# A fitted model's guesses for materials that may not exist (not calculations)

amorphous Zr55B26Si19 oxide; ML-r2SCAN+rVV10 (remark: a learned potential made the glass); modulus of elasticity 97 GPa
HfSe2 monolayer supported on Ir (110); ML-r2SCAN+rVV10; ideal work of separation (unrelaxed) 1.63 J/m2
monoclinic MnHgO4 [#14]; ML-GW (G0W0@r2SCAN); estimated bandgap 1.88 eV
CuMoW2O8 [P2/c]; ML-r2SCAN+U (remark: without LO-TO splitting); ω_max(Γ) 857 cm-1